These calculated values have been blurred a little, so none is exact

approximate HSE06 gives the C_O-C_O complex in monoclinic hafnium dioxide [P21/c, monoclinic] (remark: C_O–C_O(+6) may not be converged; C_O–C_O(+4) has rearranged away from the named sites; a level of C_O–C_O may be missing) a charge-state transition level (4+/6+) under the CBM of 3.89 eV.